Surrogate-model predictions (not first-principles results):

With ML-r²SCAN+rVV10, we obtain for MgCd$_{2}$Te$_{3}$ (Cmc2$_{1}$) a Tr(κ$_{L}$)/3 of the isotopically pure material at room temperature (BTE, r2SCAN functional) of 3.4 W m-1 K-1.
Calculations on NpB$_{2}$O$_{6}$ (C2) (at 300 K) with ML-DFT (r2SCAN) yield a lattice thermal conductivity κ$_{pure}$ of isotopically pure material of 4.1 W m-1 K-1.
With ML-DFT (r2SCAN), we obtain for NdNbRh$_{2}$Sb$_{2}$ (P$\bar{3}$) (at 300 K) a lattice thermal conductivity κ$_{pure}$ of isotopically pure material of 4.8 W m-1 K-1.
With ML-DFT (r2SCAN), we obtain for ZnGaPS (R3m) (at 300 K) a lattice thermal conductivity κ$_{pure}$ of isotopically pure material of 33 W m-1 K-1.